Estimates for ideal, clean interfaces

{"compound": "cubic SrTl(110)/monoclinic TiO(201)", "method": "ML-r²SCAN+rVV10", "ideal work of separation (W_sep) [J m⁻²]": 1.57}
{"compound": "tetragonal Ta₂Se(001)/cubic ZrRh₃(110)", "method": "ML-r²SCAN+rVV10", "ideal work of separation (W_sep) [J m⁻²]": 1.79}
{"compound": "monoclinic Pt₆Si₅(001)/cubic CoSi(111)", "method": "ML-r²SCAN+rVV10", "ideal work of separation (W_sep) [J m⁻²]": 3.87}
{"compound": "I4/mmm Pt2Si(100) on Fm-3m LiH(100)", "method": "ML-r²SCAN+rVV10", "remark": "this method failed a lab check: work of separation", "ideal work of separation (W_sep) [J m⁻²]": 1.22}
{"compound": "trigonal Ag₂F(101̄0)/tetragonal CrO₂(110)", "method": "ML-r²SCAN+rVV10", "ideal work of separation (W_sep) [J m⁻²]": 1.59}
{"compound": "orthorhombic PtSi(011)/tetragonal VNi₃(001)", "method": "ML-r²SCAN+rVV10", "ideal work of separation (W_sep) [J m⁻²]": 3.75}
{"compound": "cubic ZnS(100)/orthorhombic BaTiO₃(010)", "method": "ML-r²SCAN+rVV10", "ideal work of separation (W_sep) [J m⁻²]": 0.71}
{"compound": "Pt(111)/MoC(101̄1)", "method": "ML-r²SCAN+rVV10", "remark": "this method has passed no lab check, and failed one on pairs that react", "separation work [J m⁻²]": 4.33}
{"compound": "I41/amd TiO2(101) on Pna21 MgGeN2(010)", "method": "ML-r²SCAN+rVV10", "ideal work of separation (W_sep) [J m⁻²]": 1.24}
{"compound": "cubic AuZn(111)/cubic SrPd₂(100)", "method": "ML-r²SCAN+rVV10", "ideal work of separation (W_sep) [J m⁻²]": 2.59}
{"compound": "cubic YH₂(111)/orthorhombic RuSb₂(110)", "method": "ML-r²SCAN+rVV10", "remark": "this method failed a lab check: work of separation", "ideal work of separation (W_sep) [J m⁻²]": 1.42}
{"compound": "P-3m1 ZrTe2(0001) on F-43m GaAs(111)B", "method": "ML-r²SCAN+rVV10", "remark": "this method failed a lab check: work of separation", "ideal work of separation (W_sep) [J m⁻²]": 0.43}
{"compound": "hexagonal MgB₂(101̄1)/hcp Er(0001)", "method": "ML-r²SCAN+rVV10", "ideal work of separation (W_sep) [J m⁻²]": 3}
{"compound": "P63/mmc WB2(10-12) on I41/amd CaCrO4(110)", "method": "ML-r²SCAN+rVV10", "remark": "this method failed a lab check: work of separation", "ideal work of separation (W_sep) [J m⁻²]": 1.46}
{"compound": "Mn5Si3-type Y₅Si₃(101̄0)/orthorhombic RbO(013)", "method": "ML-r²SCAN+rVV10", "remark": "this method failed a lab check: work of separation", "ideal work of separation (W_sep) [J m⁻²]": 0.33}
{"compound": "Pt3Sn(111) on W5Si3(101) (W5Si3 structure)", "method": "ML-r²SCAN+rVV10", "remark": "this method has passed no lab check, and failed one on pairs that react", "separation work [J m⁻²]": 3.65}